ML-r²SCAN gives Ni<sub>5</sub>Sc<sub>4</sub>Cu<sub>4</sub> (space group No. 87) a bulk modulus B of 130 GPa.
ML-r2SCAN+rVV10 gives Ba<sub>6</sub>PSb<sub>2</sub> (space group No. 189) a bulk modulus B of 27 GPa.
ML-r2SCAN+rVV10 predicts that Rb<sub>8</sub>Na<sub>7</sub>LiS<sub>8</sub> (space group No. 119) has a bulk modulus B of 26 GPa.
ML-r²SCAN gives Cr<sub>3</sub>AlB<sub>4</sub> (space group No. 47) a bulk modulus B of 218 GPa.
ML-r²SCAN gives ScCo6Sn5 (space group Cmmm) a bulk modulus B of 130 GPa.
ML-r²SCAN predicts that SrAu2 (space group C2/c) has a bulk modulus B of 60 GPa.
ML-r²SCAN gives Sr<sub>3</sub>La<sub>2</sub>Sb<sub>3</sub>O<sub>14</sub> (space group No. 12) a bulk modulus B of 136 GPa.
ML-r²SCAN gives YNb<sub>3</sub>C<sub>4</sub> (space group No. 139) a bulk modulus B of 257 GPa.
ML-r²SCAN gives Pb<sub>2</sub>PtO<sub>3</sub>F<sub>2</sub> (space group No. 129) a bulk modulus B of 74 GPa.
ML-r²SCAN gives Cs<sub>8</sub>RaTi<sub>2</sub>O<sub>9</sub> (space group No. 1) a bulk modulus B of 27 GPa.
ML-r²SCAN predicts that TaRh14Mo (space group P-6m2) has a bulk modulus B of 284 GPa.
ML-r²SCAN gives Ir<sub>2</sub>AuB<sub>2</sub> (space group No. 139) a bulk modulus B of 228 GPa.
ML-r2SCAN+rVV10 predicts that Cu2Ag2Se7 (space group P-1) has a bulk modulus B of 32 GPa.
ML-r²SCAN gives Mn5As4Se (space group Immm) a bulk modulus B of 72 GPa.
ML-r2SCAN+rVV10 gives O<sub>8</sub>H<sub>10</sub>MnN<sub>12</sub> (space group No. 2) a bulk modulus B of 21 GPa.
ML-r²SCAN gives NiRu<sub>3</sub>Ge<sub>2</sub> (space group No. 164) a bulk modulus B of 243 GPa.